Values estimated by a neural network for possibly hypothetical materials (not calculations)

A S monovacancy (V_{S}) in Ba8Pt3S5 (P4/mmm) was studied in ML-HSE06 (remark: further charges may be stable), where its transition level above valence band (0/-1) equals 2.42 eV.
Within ML-r²SCAN, a (10-14)-oriented surface of Ca2DyTaO6 (R-3) is found to have a surface energy of 1.22 J/m².
Sc2(ZrN2)3 (C2/m) was studied in ML-r²SCAN, where its static dielectric constant equals 82.
Within ML-r²SCAN, a (0001)-oriented surface of Y7GaO12 (R-3) is found to have an ionization potential of 5.66 eV.
Within ML-r²SCAN, a (201)-oriented surface of CaSn2Te4 (Cmmm) is found to have a work function of 4.71 eV.
A (10-15)-oriented surface of ZrTb2C3 (P-3m1) was studied in ML-r2SCAN+rVV10, where its surface energy equals 1.43 J/m².
Within ML-r²SCAN, Y2Zn2O5 (Pc) (remark: without LO-TO splitting) is found to have a highest zone-center phonon frequency of 626 cm⁻¹.
Within ML-r²SCAN, Al3Si2As2P (I4/m) (remark: without LO-TO splitting) is found to have a highest zone-center phonon frequency of 484 cm⁻¹.
Within ML-r2SCAN+U and HSE06, Ba2FeO3F (P4/nmm) is found to have an electronic permittivity of 3.83.
Within ML-r²SCAN, MgSc4Sn (C2/m) is found to have a plasma frequency of 2.27 eV.
Within ML-r²SCAN, Al4Cr6Ga3Ag3 (Pmmm) is found to have a formation energy of -0.08 eV per atom.
Within an ML model of the study of adsorption in HSE06+D4 (starting from r2SCAN's structures), the (100) surface of Zr3Al2 (P4/mbm) is found to have an adsorption energy of H by HSE06+D4 of -1.28 eV.
amorphous Fe-Ge-Te-Se (26 at.% Ge, 25 at.% Te and 22 at.% Se, balance Fe) was studied in ML-r2SCAN+rVV10 (remark: a learned potential made the glass), where its Young's modulus equals 34.5 GPa.
Sr5ZnO6 (C2/m) was studied in ML-r²SCAN, where its mean lattice thermal conductivity with one isotope of each element at 300 K by the Boltzmann equation in r2SCAN equals 1.32 W/(m K).
Ce2N2Se (Pnma) was studied in ML-r²SCAN, where its static dielectric constant equals 38.1.
A (103)-oriented surface of BaAg2S2 (I41/amd) was studied in ML-r2SCAN+rVV10, where its ionization potential equals 4.91 eV.
Within ML-HSE06, CaSnSe2 (Pmn21) is found to have an estimated band gap of 0.81 eV.
The H interstitial (H_{i}) in V2In12Hg3Sb12Se6 (R3m) (in the growth that favours it most) was studied in ML-r2SCAN+rVV10 with HSE06 band edges (remark: further charges may be stable), where its formation energy with Fermi level in mid gap equals 1.14 eV.
Within ML-r2SCAN+rVV10, the Al (110)–1L-α-In2Se3 (tetrahedral In down) interface is found to have a unrelaxed work of separation of 0.71 J/m².
Within ML-HSE06, P on S's site in BaS3 (P-421m) (remark: further charges may be stable) is found to have a transition level above valence band (0/-1) of 1.11 eV.
amorphous Ga23Se77 was studied in an ML model of a learned potential, where its density equals 4.38 g/cm³.
Within ML-r2SCAN+rVV10, amorphous Lu23As18Se41Te18 (remark: a learned potential made the glass) is found to have a Young's modulus of 30.0 GPa.
Within ML-r²SCAN, Y3Hf14Zn10Ga8Co14 (P4/mbm) is found to have a formation energy of -0.40 eV per atom.
An Al-on-Sr antisite (Al_{Sr}) in Sr5Al6O14 (P21/c) (in the growth that favours it most) was studied in ML-r2SCAN with HSE06 band edges (remark: further charges may be stable), where its formation energy with Fermi level in mid gap equals 1.12 eV.
K3Al2As3 (P21/m) was studied in ML-r²SCAN, where its hole mass equals 1.17 m_e.
β-AlIn0.5Ga0.5O3/β-In0.25Ga1.75O3 on β-Al0.5Ga1.5O3(−201) was studied in an ML model of a dielectric-dependent hybrid with spin–orbit coupling (remark: this method failed a lab check), where its electron barrier from the first layer into the second equals -0.30 eV.
Pt as a dilute alloying solute in hafnium (P63/mmc) was studied in ML-r²SCAN, where its heat of solution from its element equals -0.97 eV.
orthorhombic P (010) covered by tetragonal NbP (001) was studied in ML-r2SCAN+rVV10 with HSE06 band edges (remark: this method failed a lab check), where its electron barrier equals 0.32 eV.
Within ML-r2SCANh, BaNbReO7 (R-3) is found to have an electronic permittivity of 3.65.
Within ML-r2SCAN+rVV10, amorphous Nb52In32La16 oxide (remark: a learned potential made the glass) is found to have a density of 5.57 g/cm³.
The (101) surface of La4InBi2 (I-42d) was studied in ML-r2SCAN+rVV10, where its surface energy equals 0.96 J/m².
Within ML-r²SCAN, Y2ScTa9Ti3Co3 (P-3m1) is found to have a plasma frequency of 2.59 eV.